Eu2Zn2SiBi4O12 (space group P-1) by ML-r2SCAN => C33 104 GPa
Ca₂Pt₃AgBe₄ (space group P1̄, No. 2) by ML-r2SCAN => C33 152 GPa
BaLaZn₁₀ (space group Pmmm, No. 47) by ML-r2SCAN => C33 107 GPa
ScHoGaGe₃ (space group Amm2, No. 38) by ML-r2SCAN => C33 137 GPa
CoMoPoO₆ (space group P2₁2₁2, No. 18) by ML-r²SCAN+U => C33 104 GPa
Ir₂Ga₂Si (space group Pbcn, No. 60) by ML-r2SCAN => C33 332 GPa
YAlSi₂Pt (space group Imm2, No. 44) by ML-r2SCAN => C33 202 GPa
Li₃PO₄ (space group C2/c, No. 15) by ML-r2SCAN => C33 135 GPa
As2S3 (space group P21/c) by ML-r²SCAN+rVV10 => C33 66 GPa
Hf₁₄Al₇VFe₄Pt₁₂ (space group Amm2, No. 38) by ML-r2SCAN => C33 274 GPa
Ti₂Sn₂N (space group P6₃/mmc, No. 194) by ML-r2SCAN => C33 201 GPa
W6BSe2 (space group P-62m) by ML-r2SCAN => C33 202 GPa